ML-r2SCAN with HSE06 band edges gives O on Se's site in Sc2Se3 in Fddd (in the growth that favours it most) (remark: further charges may be stable) a defect formation energy at mid-gap of 1.0 eV.

ML-r2SCAN with HSE06 band edges gives rhenium at the molybdenum position in tetragonal Al2MoO6 in P4_2/mnm, No. 136 (at the defect's most favorable μ limit) (remark: further charges may be stable) a defect formation energy at mid-gap of -0.3 eV.

ML-r2SCAN+rVV10 with HSE06 band edges gives Te vacancy in CaTe2 in Pa-3 (in the growth that favours it most) (remark: further charges may be stable) a defect formation energy at mid-gap of 1.2 eV.

ML-r2SCAN with HSE06 band edges gives calcium at the yttrium position in cubic O4SrY2 in Fd-3m, No. 227 (at the defect's most favorable μ limit) (remark: further charges may be stable) a defect formation energy at mid-gap of -0.1 eV.